Estimates from a network trained on simulations for known or invented materials (not simulated directly):

We ran ML-r²SCAN+rVV10 on Sr4Ca8In3As3N6 (P6_3mc) and found that its bandwidth of hyperbolic dispersion is 0.402 eV.
When SrCaZn2Si2 (P-4m2) is calculated with ML-r2SCAN, the bandwidth of hyperbolic dispersion is 0.001 eV.
We ran ML-r2SCAN on Rh3IrSi2 (Fmm2) and found that its bandwidth of hyperbolic dispersion is 0.000 eV.
We ran ML-r2SCAN on Ba2ZrTi3Ir2 (R-3m) and found that its bandwidth of hyperbolic dispersion is 0.000 eV.
When Au2Cu3Zn (P6_3/mmc) is calculated with ML-r2SCAN, the bandwidth of hyperbolic dispersion is 0.000 eV.
We ran ML-r2SCAN on Ir12Ti3Sb (P4/mmm) and found that its bandwidth of hyperbolic dispersion is 0.000 eV.
We ran ML-r2SCAN on Ba2Ca2Zn (I4/mmm) and found that its bandwidth of hyperbolic dispersion is 0.000 eV.
We ran ML-r²SCAN+rVV10 on AgBeGe2Te4 (Fmm2) and found that its bandwidth of hyperbolic dispersion is 0.287 eV.
When Ta2AlV3Cr4W12 (P2/m) is calculated with ML-r2SCAN, the bandwidth of hyperbolic dispersion is 0.000 eV.
When PaTi28Al7V4Ni32 (C2) is calculated with ML-r2SCAN, the bandwidth of hyperbolic dispersion is 0.000 eV.
When Ta2WCu (P4/mmm) is calculated with ML-r2SCAN, the bandwidth of hyperbolic dispersion is 0.000 eV.
We ran ML-r2SCAN on Ti6CoRh (I4/mmm) and found that its bandwidth of hyperbolic dispersion is 0.000 eV.
When CoAg3 (P4_2/mnm) is calculated with ML-r2SCAN, the bandwidth of hyperbolic dispersion is 0.000 eV.
We ran ML-r2SCAN on LaRuPd4 (C2/m) and found that its bandwidth of hyperbolic dispersion is 0.000 eV.
We ran ML-r2SCAN on La2CuAu3Fe4 (P-4m2) and found that its bandwidth of hyperbolic dispersion is 0.000 eV.
We ran ML-r2SCAN on Mg7Cu12Ir3 (R-3m) and found that its bandwidth of hyperbolic dispersion is 0.000 eV.
When Sc2AgIrO8 (Cmmm) is calculated with ML-r2SCAN, the bandwidth of hyperbolic dispersion is 0.001 eV.
When V3CoRu2 (P4/mmm) is calculated with ML-r2SCAN, the bandwidth of hyperbolic dispersion is 0.000 eV.
We ran ML-r2SCAN on Y3Pd7Te2 (R-3m) and found that its bandwidth of hyperbolic dispersion is 0.000 eV.
We ran ML-r2SCAN on Ba2MgCu5As5 (P4/mmm) and found that its bandwidth of hyperbolic dispersion is 0.042 eV.
We ran ML-r2SCAN on Mn3Y4Te8 (C2/m) and found that its bandwidth of hyperbolic dispersion is 0.000 eV.
When Ti6AuAl5 (P2/m) is calculated with ML-r2SCAN, the bandwidth of hyperbolic dispersion is 0.000 eV.
When Sc5PtCu2 (I4/mcm) is calculated with ML-r2SCAN, the bandwidth of hyperbolic dispersion is 0.000 eV.
We ran ML-r2SCAN on SrGe3 (I4/mmm) and found that its bandwidth of hyperbolic dispersion is 0.019 eV.
We ran ML-r²SCAN+rVV10 on Ca3La4Y4Se8S3 (Cmmm) and found that its bandwidth of hyperbolic dispersion is 0.000 eV.
When BaSnPPt (P3m1) is calculated with ML-r2SCAN, the bandwidth of hyperbolic dispersion is 0.006 eV.
When Y2AgNi7 (Amm2) is calculated with ML-r2SCAN, the bandwidth of hyperbolic dispersion is 0.000 eV.
We ran ML-r2SCAN on SrCu2Ga5 (Immm) and found that its bandwidth of hyperbolic dispersion is 0.000 eV.
When Ca2ZnGa7 (P-4m2) is calculated with ML-r2SCAN, the bandwidth of hyperbolic dispersion is 0.255 eV.
When DyAu4AsP2 (P4/nmm) is calculated with ML-r2SCAN, the bandwidth of hyperbolic dispersion is 0.000 eV.
We ran ML-r2SCAN on Pd2Si (Pnma) and found that its bandwidth of hyperbolic dispersion is 0.000 eV.
We ran ML-r2SCAN on Mg6PtSi (R-3) and found that its bandwidth of hyperbolic dispersion is 0.000 eV.